- Sr3ThF10 in Cmcm: ML-r2SCAN effective hole mass 8.1 mₑ
- β-YF3-structured YF3(001) with a K(110) overlayer: ML-r2SCAN+rVV10 with HSE06 band edges ΦBn 2.32 eV